ML-r²SCAN+rVV10 gives orthorhombic perovskite NaMgF3(101)/cubic MgS(100) (remark: this method failed a lab check) a separation work of 0.91 J/m^2.
ML-r²SCAN+rVV10 predicts that tetragonal FeNi(001)/face-centered cubic Ac(100) (remark: this method failed a lab check) has a separation work of 2.67 J/m^2.
ML-r²SCAN+rVV10 gives tetragonal FePt(001)/rhombohedral Ni3S2(10-11) (remark: this method failed a lab check) a separation work of 2.93 J/m^2.
ML-r²SCAN+rVV10 gives F-43m TiCoSb(110) on Pm-3m BaSnO3(100) (remark: this method failed a lab check) a separation work of 2.18 J/m^2.
ML-r²SCAN+rVV10 gives α-GaGeTe(0001)/corundum-type Mg4Nb2O9(0001) (remark: this method failed a lab check) a separation work of 0.36 J/m^2.
ML-r²SCAN+rVV10 predicts that P4mm BaTiO3(110) on Fd-3m Ca2Ta2O7(100) (remark: this method failed a lab check) has a separation work of 1.45 J/m^2.
ML-r²SCAN+rVV10 predicts that cubic RbBr(110)/rhombohedral Ag3AsSe3(11-20) (remark: this method failed a lab check) has a separation work of 0.38 J/m^2.
ML-r²SCAN+rVV10 gives Pnma SrCaSn(100) on Pm-3m MgAg(111) (remark: this method failed a lab check) a separation work of 1.44 J/m^2.
ML-r²SCAN+rVV10 gives cubic Sc3InN(111)/tetragonal Zr5Te4(110) (remark: this method failed a lab check) a separation work of 1.79 J/m^2.
ML-r²SCAN+rVV10 predicts that zircon-type HfSiO4(110)/Co2Si-type Ni2Ge(100), fit 3 (remark: this method failed a lab check) has a separation work of 1.03 J/m^2.
ML-r²SCAN+rVV10 gives I4/mmm TiAl3(112) on P3121 GeO2(01-11), fit 4 (remark: this method failed a lab check) a separation work of 2.25 J/m^2.
ML-r²SCAN+rVV10 gives Fm-3m BaF2(110) on Pm-3m CsPbF3(110) (remark: this method failed a lab check) a separation work of 0.48 J/m^2.
ML-r²SCAN+rVV10 predicts that cubic SnTe(100)/cubic RuSi(100) (remark: this method failed a lab check) has a separation work of 1.83 J/m^2.
ML-r²SCAN+rVV10 gives hexagonal Mg(0001)/cubic BN(111)B (remark: this method failed a lab check) a separation work of 2.18 J/m^2.
ML-r²SCAN+rVV10 predicts that tetragonal AlInAs2(100) [zincblende (110)]/orthorhombic InGaN2(010) [wurtzite (10-10)] (remark: this method failed a lab check) has a separation work of 1.82 J/m^2.
ML-r²SCAN+rVV10 predicts that orthorhombic BaCO3(001)/rhombohedral TiNb3O6(11-20) (remark: this method failed a lab check) has a separation work of 0.76 J/m^2.